Machine-learning estimates, not calculations

| Formula | Functional | Remark | Result |
|---|---|---|---|
| Fm-3m NdTe(100) on Fm-3m PbSe(100) | ML-estimated r2SCAN+rVV10 | this method failed a lab check: work of separation | work of separation (WoS) 0.95 J/m² |
| film of Ni₂Si(001) on Rh(100) | ML-estimated r2SCAN+rVV10 | - | work of separation (WoS) 4.72 J/m² |
| film of AuSn(101̄1) on Ba₂PbO₄(001) | ML-estimated r2SCAN+rVV10 | this method failed a lab check: work of separation | work of separation (WoS) 1.24 J/m² |
| film of YGe₃(010) on Nb₃B₂(100) | ML-estimated r2SCAN+rVV10 | - | work of separation (WoS) 3.74 J/m² |
| I4/mmm In(101) on R-3c AlF3(10-11) | ML-estimated r2SCAN+rVV10 | this method failed a lab check: work of separation | work of separation (WoS) 0.24 J/m² |
| film of Cs(110) on YH₂(110) | ML-estimated r2SCAN+rVV10 | - | work of separation (WoS) 0.52 J/m² |
| P63/mcm Zr5Si3(10-10) on Pm-3m ScAl3(110) | ML-estimated r2SCAN+rVV10 | - | work of separation (WoS) 3.25 J/m² |
| Ca(001) on Ta-ended Ta2N(10−11) (ε-Fe2N structure) | ML-estimated r2SCAN+rVV10 | this method has passed no lab check, and failed one on pairs that react | interfacial cleavage energy 2.51 J/m² |
| film of CoSi₂(110) on MgAg(110) | ML-estimated r2SCAN+rVV10 | - | work of separation (WoS) 2.34 J/m² |
| Fm-3m Rh(100) on P6/mmm YbSi2(11-21) | ML-estimated r2SCAN+rVV10 | - | work of separation (WoS) 4.7 J/m² |
| film of CaCrO₄(100) on Ge₄As₂Te₇(0001) | ML-estimated r2SCAN+rVV10 | - | work of separation (WoS) 0.34 J/m² |
| film of Nb₂B₃(010) on Nb₂AlC(0001) | ML-estimated r2SCAN+rVV10 | - | work of separation (WoS) 4.58 J/m² |
| Pm-3m ScRh3(100) on Fm-3m YB12(110) | ML-estimated r2SCAN+rVV10 | - | work of separation (WoS) 4.76 J/m² |
| film of Cu₂ZnGeTe₄(001) on cubic GeTe(100) | ML-estimated r2SCAN+rVV10 | - | work of separation (WoS) 0.75 J/m² |
| Fddd TiGe2(001) on Pnma SrCaSn(001) | ML-estimated r2SCAN+rVV10 | this method failed a lab check: work of separation | work of separation (WoS) 1.5 J/m² |
| film of cubic LaAlO₃(110) on OsSb₂(110) | ML-estimated r2SCAN+rVV10 | - | work of separation (WoS) 0.62 J/m² |